Machine-learning estimates, not calculations

Pmc21 AlGaN2(010) [wurtzite (10-10)] on P4/mbm RbAlF4(100) was studied in ML-predicted r²SCAN+rVV10, where its ideal work of separation equals 0.89 J m⁻².
Within ML-predicted r²SCAN+rVV10, SrSn(001) on top of Os(10-11) is found to have an ideal work of separation of 2.57 J m⁻².
Within ML-predicted r²SCAN+rVV10, LaS(100) on top of monoclinic Ga2O3(100) (remark: this method failed a lab check: work of separation) is found to have an ideal work of separation of 0.97 J m⁻².
P213 CoSi(100) on Fm-3m DyH2(111) was studied in ML-predicted r²SCAN+rVV10, where its ideal work of separation equals 2.47 J m⁻².
Within ML-predicted r²SCAN+rVV10, LaRh(010) on top of TiGa3(112) is found to have an ideal work of separation of 1.97 J m⁻².
Within ML-predicted r²SCAN+rVV10, Pnma Ru2Si(001) on Pnma Sr2Sn(100) (remark: this method failed a lab check: work of separation) is found to have an ideal work of separation of 1.78 J m⁻².
V3Sn(111) on top of PtSi(100) was studied in ML-predicted r²SCAN+rVV10, where its ideal work of separation equals 4.46 J m⁻².
Within ML-predicted r²SCAN+rVV10, Mo(110) in contact with Pd2Si(11−21) (remark: this method has passed no lab check, and failed one on pairs that react) is found to have an ideal work of separation of 3.97 J m⁻².
Within ML-predicted r²SCAN+rVV10, NdMg2(110) on top of Li(100) is found to have an ideal work of separation of 1.29 J m⁻².
Within ML-predicted r²SCAN+rVV10, TiO(001) on top of Mo2C(111) is found to have an ideal work of separation of 3.06 J m⁻².
Fm-3m NbC(100) on P63/mmc Tm(0001) was studied in ML-predicted r²SCAN+rVV10, where its ideal work of separation equals 3.02 J m⁻².
I4/mmm In(101) on Fm-3m Co2MnGe(110) was studied in ML-predicted r²SCAN+rVV10, where its ideal work of separation equals 2.15 J m⁻².
Within ML-predicted r²SCAN+rVV10, Ta4AlC3(0001) on top of trigonal SiO2(10-10) (remark: this method failed a lab check: work of separation) is found to have an ideal work of separation of 3.31 J m⁻².
Within ML-predicted r²SCAN+rVV10, Pb(111) on Mo5Si3(101) (W5Si3 structure) (remark: this method has passed no lab check, and failed one on pairs that react) is found to have an ideal work of separation of 1.9 J m⁻².
BaMoO3(111) on top of Bi4Se3(0001) was studied in ML-predicted r²SCAN+rVV10, where its ideal work of separation equals 1.87 J m⁻².
Within ML-predicted r²SCAN+rVV10, PrHg(111) on top of Rb2PtC2(11-20) (remark: this method failed a lab check: work of separation) is found to have an ideal work of separation of 1.12 J m⁻².